Machine-learning estimates, not calculations

When vacancy-mediated carbon diffusion on the arsenic sublattice in zinc-blende gallium(III) arsenide [F-43m] (+2 charge state) is calculated with ML-predicted hybrid DFT (HSE06), the migration barrier is 2.35 eV. When Sn migration by the interstitial mechanism in LiTaO3 [R3c] (rhombohedral, charge +2) is calculated with estimated hybrid DFT (HSE06), the migration barrier is 1.58 eV. When diffusion of interstitial molybdenum in rhombohedral lanthanum aluminum oxide [R-3c] (+6 charge state) is calculated with ML-predicted DFT (r2SCAN), the migration barrier is 3.29 eV. When vacancy-mediated manganese diffusion on the titanium sublattice in anatase titania [I4_1/amd] (-1 charge state) is calculated with ML-estimated DFT (r2SCAN), the migration barrier is 2.5 eV.